At the ML-r²SCAN level, Ca6AsO8 (Fm-3m) shows a widest gap in the phonon density of states of 8 1/cm.
According to ML-r2SCAN+rVV10, Ba2Sr4Ti3Zn6N12 (C2) has a widest gap in the phonon density of states of 63 1/cm.